amorphous Sn38Zn37Ga25 oxide / ML-r²SCAN+rVV10 (remark: a learned potential made the glass) / mass density (ρ): 6.02 g/cc
melt-quenched amorphous Mg$_{19.1}$Si$_{17.7}$Zr$_{7.5}$O$_{27.8}$N$_{27.8}$ / ML-r²SCAN+rVV10 (remark: a learned potential made the glass) / mass density (ρ): 3.46 g/cc
melt-quenched amorphous Hf$_{17.9}$Zr$_{13.9}$Ta$_{1.3}$O$_{66.9}$ / ML-r²SCAN+rVV10 (remark: a learned potential made the glass) / mass density (ρ): 7.79 g/cc
melt-quenched amorphous Y$_{17.5}$Zr$_{11.6}$Mg$_{10.8}$O$_{60.2}$ / ML-r²SCAN+rVV10 (remark: a learned potential made the glass) / mass density (ρ): 4.84 g/cc